Crystal & Functional & Predicted E$_{g}$(first layer) [eV] \\
\hline
junction between In$_{0.3125}$Ga$_{0.6875}$P and AlAs on GaSb(001) & ML-HSE06 + spin-orbit coupling & 0.523 \\
junction between In$_{0.625}$Al$_{0.1875}$Ga$_{0.1875}$P and Al$_{0.1875}$Ga$_{0.8125}$P on GaP(001) & ML-HSE06 + spin-orbit coupling & 1.72 \\
junction between In$_{0.1875}$Ga$_{0.8125}$As$_{0.625}$P$_{0.375}$ and AlAs on GaAs$_{0.9375}$Sb$_{0.0625}$(110) & ML-HSE06 + spin-orbit coupling & 1.38 \\
junction between CdS$_{0.5625}$Se$_{0.4375}$ and In$_{0.8125}$Ga$_{0.1875}$As$_{0.9375}$P$_{0.0625}$ on Sn(110) & ML-HSE06 + spin-orbit coupling & 1.26 \\
junction between In$_{0.25}$Al$_{0.75}$P and ZnSe$_{0.9375}$Te$_{0.0625}$ on MgS(001) & ML-HSE06 + spin-orbit coupling & 2.12 \\
junction between In$_{0.5}$Ga$_{0.5}$P and In$_{0.125}$Al$_{0.625}$Ga$_{0.25}$P on InP(001) & ML-HSE06 + spin-orbit coupling & 1.36 \\
junction between Sn and Si$_{0.5625}$Ge$_{0.4375}$ on Ge(001) & ML-HSE06 + spin-orbit coupling & 0.407 \\
Si0.34375Ge0.65625/GaAs0.125P0.625Sb0.25 on Ge(001) & ML-HSE06 + spin-orbit coupling & 0.78 \\